Approximate values from a learned model for materials that may not exist (not calculations):

Crystal	Space group	Method	Remark	Result
CaAl2C2	Cc, #9	ML-r2SCAN	-	high-frequency relative permittivity 8.0
tetragonal MoO2(001) on a rhombohedral CuAlO2(01-12) substrate	-	ML-r2SCAN+rVV10	this method failed a lab check	work of separation 1.7 J m⁻²